Calculated results with some random noise added

Q: What does approximate HSE06 give for the Si_Zr substitutional defect and Sc at a site normally held by Zr on neighbouring sites in monoclinic ZrO2?
A: The energy lowering upon pairing, Sc_Zr(-1) + Si_Zr(+1) → Sc_Zr–Si_Zr(0) is -0.06 eV.

Q: What does approximate HSE06 give for the nearest-neighbour configuration of one F atom in place of a host N atom and Mn at a site normally held by Ga in wurtzite GaN?
A: The transition level below conduction band (+1/-1) is 0.48 eV.

Q: What does approximate HSE06 give for the Sc_Hf-Sn_Hf pair in monoclinic HfO2 (P21/c)?
A: The E(-1/-3) − E_VBM is 4.96 eV.

Q: What does approximate HSE06 give for the In_Si-Co_i pair in silicon?
A: The binding energy of the neutral pair is 1.4 eV.